Surrogate-model predictions

{"formula": "2H-molybdenum disulphide", "sg": "P63/mmc, hexagonal", "case": "substitutional Nb impurity at the Mo site complexed with a substitutional B impurity at the Mo site", "xc": "ML-HSE06", "binding energy (positive if they attract) (between neutral defects) [eV]": 0.33}
{"formula": "ZnO (zinc(II) oxide)", "case": "Cu in an interstitial position complexed with a substitutional As impurity at the Zn site", "xc": "surrogate HSE06", "remark": "shallow levels aren't counted", "transition level above valence band (+4/+2) [eV]": 0.75}
{"formula": "zircon-type hafnium orthosilicate", "case": "Cl in an interstitial position complexed with a substitutional Ba impurity at the Hf site", "xc": "ML-HSE06", "binding energy (positive if they attract) (Fermi level at mid-gap) [eV]": 1.4}
{"formula": "GaP (gallium(III) phosphide)", "case": "migration of the As interstitial, q=+1", "xc": "ML-estimated r2SCAN", "migration barrier [eV]": 0.64}
{"formula": "Si (silicon)", "case": "Be in an interstitial position complexed with substitutional Pt", "xc": "estimated HSE06", "remark": "shallow levels aren't counted", "transition level above valence band (+2/+1) [eV]": 0.16}
{"formula": "monoclinic hafnia", "case": "Cr in an interstitial position complexed with a substitutional Ca impurity at the Hf site", "xc": "ML-estimated HSE06", "binding energy (positive if they attract) (Ca_Hf(-2) + Cr_i(+2) → Ca_Hf–Cr_i(0)) [eV]": 1.5}
{"formula": "alpha-Al2O3", "sg": "R-3c", "case": "C on Al's site next to interstitial Cu", "xc": "ML-estimated HSE06", "binding energy (positive if they attract) (C_Al(+1) + Cu_i(+3) → C_Al–Cu_i(+4)) [eV]": 0.3}
{"formula": "wurtzite GaN", "sg": "P63mc", "case": "C on Ga's site next to interstitial Mn", "xc": "ML-HSE06", "remark": "shallow levels aren't counted", "transition level above valence band (+3/+2) [eV]": 0.85}